A fitted model's guesses for possibly hypothetical materials (not calculations)

ML-DFT (r2SCAN) predicts that rhombohedral Ni8Ca3Sr (space group #160) has a spin polarization P of the electric current of 5 %.
ML-DFT (r2SCAN) gives monoclinic AlBa2H7 (space group #15) a r2SCAN band gap without spin-orbit coupling of 3.53 eV.
ML-DFT (r2SCAN) gives the (010) surface of CdSe2 (space group Pnnm) an E − E_VBM of occupied surface states of 0.141 eV.
ML-r²SCAN+U gives orthorhombic Nb2Li3Na3O8 (space group #31) an electron effective mass along [001] of 0.86 m₀.
ML-DFT (r2SCAN) predicts that tetragonal Mo6Co2MnTi5Ta3 (space group #140) has an elastic constant C12 of 128 GPa.
ML-DFT (r2SCAN) predicts that monoclinic GaNaH3BP2O10 (space group #15) has an ω_max of 3448 1/cm.
ML-DFT (r2SCAN) predicts that triclinic Ga3AgY4 (space group #2) has an elastic constant C13 of 42 GPa.
ML-DFT (r2SCAN) gives Ru2Ga5 (space group C2/c) an elastic constant C11 of 233 GPa.
ML-r²SCAN shifted to the HSE06 gap gives orthorhombic BaNbO5SeF (space group #61) a direct-transition absorption onset at α = 10 × 10⁴ cm⁻¹ of 5.26 eV.
ML-DFT (r2SCAN) gives tetragonal Tb2Nb9As3W2C10 (space group #139) an ε″ (interband, 2 eV) of 17.0.
ML-DFT (r2SCAN) gives a neutral Mg vacancy (V_Mg) in monoclinic Mg3HfCu2 (space group #12) (in the magnesium-rich limit) an unrelaxed formation energy E_f of 1.55 eV.
ML-DFT (r2SCAN) gives tetragonal Al2Rh2Mg (space group #127) an imaginary part of the dielectric function at 633 nm of 13.5.
ML-DFT (r2SCAN) predicts that orthorhombic Yb2SrC3O10 (space group #63) has an integrated intensity of the strongest infrared absorption band of 4018 km/mol.
ML-r²SCAN shifted to the HSE06 gap gives orthorhombic PtRb3Ge4 (space group #59) a static refractive index n(0) of 3.11.
ML-DFT (LDA) gives a neutral Tb vacancy in Ca2TbCu2As4 (space group C2/m) (remark: 4f moments left out) a change in net magnetic moment per vacancy of -0.004 μB.
ML-DFT (r2SCAN) predicts that Ni3P (space group Pnma) has a reflectance at a wavelength of 550 nm of 52.7 %.